Estimates for ideal, clean interfaces

film of hexagonal aluminum nitride (11-20) on zircon-type calcium chromate (101) | ML-estimated r2SCAN+rVV10 | ideal work of separation 1.2 J m-2
I4/mmm In(110) on Pm-3m CuAu3(100) | ML-estimated r2SCAN+rVV10 | ideal work of separation 2.2 J m-2
film of orthorhombic Ba2ZnAs2(010) on zircon-type thorium silicate (100) | ML-estimated r2SCAN+rVV10 | ideal work of separation 0.8 J m-2
aluminum(001)/Pd-ended PdCoO2(0001) (delafossite structure) interface | ML-estimated r2SCAN+rVV10 (remark: this method has passed no lab check, and failed one on pairs that react) | ideal work of separation 5.4 J m-2
film of rhombohedral zinc hexafluorostannate (01-12) on trigonal calcium metaantimonate (10-12) | ML-estimated r2SCAN+rVV10 | ideal work of separation 1.1 J m-2
film of A15 Nb3Te(111) on rhombohedral yttrium oxyfluoride (0001) | ML-estimated r2SCAN+rVV10 (remark: this method failed a lab check: work of separation) | ideal work of separation 1 J m-2
film of hexagonal tantalum disulfide (0001) on rhombohedral RbLaO2(0001) | ML-estimated r2SCAN+rVV10 (remark: this method failed a lab check: work of separation) | ideal work of separation 0.5 J m-2
film of cubic Nb3Pt(100) on CsCl-type HoMg(100) | ML-estimated r2SCAN+rVV10 | ideal work of separation 3.5 J m-2
film of cubic LaRu2(110) on cubic gallium arsenide (110) | ML-estimated r2SCAN+rVV10 (remark: this method failed a lab check: work of separation) | ideal work of separation 2.4 J m-2
film of tetragonal niobium arsenide (101) on tetragonal TaRu(110) | ML-estimated r2SCAN+rVV10 | ideal work of separation 3.8 J m-2
film of hexagonal beryllium(10-10) on tetragonal Ba2ZrO4(001) | ML-estimated r2SCAN+rVV10 (remark: this method failed a lab check: work of separation) | ideal work of separation 1.1 J m-2
film of palmierite-type barium orthovanadate (0001) on rhombohedral indium fluoride (0001) | ML-estimated r2SCAN+rVV10 | ideal work of separation 0.5 J m-2
film of cubic YbHg(111) on hexagonal Ta2GaC(0001) | ML-estimated r2SCAN+rVV10 | ideal work of separation 2.6 J m-2
film of orthorhombic titanium digermanide (010) on inverse perovskite Ti3InN(100) | ML-estimated r2SCAN+rVV10 | ideal work of separation 3 J m-2
film of tetragonal yttrium phosphate (100) on tetragonal lutetium phosphate (100) | ML-estimated r2SCAN+rVV10 | ideal work of separation 1.9 J m-2
film of orthorhombic molybdenum diphosphide (111) on cubic lithium sulfide (110) | ML-estimated r2SCAN+rVV10 (remark: this method failed a lab check: work of separation) | ideal work of separation 0.6 J m-2
lanthanum(111)/hafnium carbide (110) (rock salt structure) interface | ML-estimated r2SCAN+rVV10 (remark: this method has passed no lab check, and failed one on pairs that react) | ideal work of separation 3.7 J m-2
film of trigonal tantalum hemicarbide (01-11) on orthorhombic ruthenium diboride (110) | ML-estimated r2SCAN+rVV10 | ideal work of separation 4.4 J m-2